Machine-learning estimates, not calculations

## Pt(111) on TaB(111) (CrB structure)
estimated r²SCAN+rVV10 results
remark: this method has passed no lab check, and failed one on pairs that react
work of separation: 4.97 J/m²

## P4mm BaTiO3(100) on R-3m NaInSe2(10-14)
estimated r²SCAN+rVV10 results
work of separation: 1.11 J/m²

## cubic ZnS(100) covered by tetragonal TiSb2(101)
estimated r²SCAN+rVV10 results
remark: this method failed a lab check: work of separation
work of separation: 0.87 J/m²

## I4/mmm TiAl3(001) on Pm-3m TbMg(100)
estimated r²SCAN+rVV10 results
work of separation: 2.95 J/m²

## orthorhombic Na3AgO2(011) covered by tetragonal AgTcO4(101)
estimated r²SCAN+rVV10 results
work of separation: 0.94 J/m²

## hexagonal AlTi4N3(0001) covered by cubic Au(111)
estimated r²SCAN+rVV10 results
work of separation: 4.74 J/m²

## rhombohedral Ge4As2Te7(0001) covered by cubic Au(111)
estimated r²SCAN+rVV10 results
remark: this method failed a lab check: work of separation
work of separation: 0.79 J/m²

## Zn(0001) on TaSi2(11−21) (C40 structure)
estimated r²SCAN+rVV10 results
remark: this method has passed no lab check, and failed one on pairs that react
work of separation: 2.16 J/m²

## cubic RuAl(111) covered by hexagonal Nb2AlC(0001)
estimated r²SCAN+rVV10 results
work of separation: 5.34 J/m²

## trigonal HfS2(0001) covered by hexagonal Hf(0001)
estimated r²SCAN+rVV10 results
remark: this method failed a lab check: work of separation
work of separation: 1.94 J/m²

## cubic LaSn3(100) covered by cubic FeCo(110)
estimated r²SCAN+rVV10 results
work of separation: 2.91 J/m²

## C2/m Zn2V2O7(110) on P4/nmm LaOCl(001)
estimated r²SCAN+rVV10 results
work of separation: 0.28 J/m²

## P4/mbm YB4(100) on C2/m Ni3Sn4(20-1)
estimated r²SCAN+rVV10 results
work of separation: 2.56 J/m²

## 6H SiC(10-10) on P63mc AlN(10-10)
estimated r²SCAN+rVV10 results
work of separation: 4.41 J/m²

## cubic TiN(100) covered by hexagonal TiB2(0001)
estimated r²SCAN+rVV10 results
work of separation: 3.41 J/m²

## Ni(001) deposited on IrO2(101)
estimated r²SCAN+rVV10 results
remark: this method has passed no lab check, and failed one on pairs that react
work of separation: 3.47 J/m²